Learned estimates of DFT results for real and hypothetical materials

* (100) CsOH surface (#57): ML-DFT (r2SCAN) valence band maximum below the vacuum level 4.0 eV
* (100) AlCr3CoO12 surface (#5): ML-r²SCAN+U+rVV10 valence band maximum below the vacuum level 8.4 eV